Crystal & Symmetry & Theory & Remark & Result \\
\hline
a-Ta0.7Ga0.3O2.2/4H-SiC & - & ML-r2SCAN with hybrid band edges & a learned potential made the glass; this method failed a lab check & ΔEc (barrier for electrons) 0.47 eV \\
MnFe3Sn2(AsO4)6 & P42/m & ML-r2SCAN+U & - & bulk modulus B 116 GPa \\